A fitted model's guesses for known or invented materials (not calculations).

crystal, space group, functional, average sound velocity [km s⁻¹]
tetragonal VMn2Ni9, P4/mmm, ML-r2SCAN, 3.87
monoclinic SrAl4InGa, Cm, ML-r2SCAN, 2.84
monoclinic K3YAc2O6, C2/m, ML-r2SCAN, 2.88
Sr3IrGe, Fmmm, ML-r2SCAN, 1.87
HfPt6Ag, P4/mmm, ML-r2SCAN, 2.28
monoclinic Na3LiFeIrO6, C2, ML-r2SCAN+U, 3.66
cubic Pr12VO20, I23, ML-r2SCAN, 3.01
Y2AgSi3, Fmmm, ML-r2SCAN, 3.91
hexagonal TaNbN2, P6_3mc, ML-r2SCAN, 4.86
tetragonal Ca7Al29Ga4Ir7Rh14, I-4m2, ML-r2SCAN, 3.43
orthorhombic MnBeS2, Pnma, ML-r2SCAN+rVV10, 3.65
trigonal VMnGaB, P-3m1, ML-r2SCAN, 4.51
BaSi9Ni2Ru3, Fd-3m, ML-r2SCAN, 4.11
monoclinic Cu3Ag2Te2Rh2, C2/m, ML-r2SCAN, 1.83
K6Ga3Ge12O25, R-3, ML-r2SCAN, 3.28
trigonal CuIrF6, P-31c, ML-r2SCAN, 2.14
CTiO4, P1, ML-r2SCAN, 3.44
hexagonal LaMnLi4, P-6m2, ML-r2SCAN, 2.47
monoclinic SrCa4P8, C2/m, ML-r2SCAN, 4.20
tetragonal Ta3Mn2Zn, P4/mmm, ML-r2SCAN, 3.08
Ca3Al3NbSi2O14, P321, ML-r2SCAN, 4.32
tetragonal EuB2Al2, I4/mmm, ML-r2SCAN, 4.52
KLiC2, Pnma, ML-r2SCAN, 2.93
Sr2AuPd3Ge4, P-4m2, ML-r2SCAN, 2.21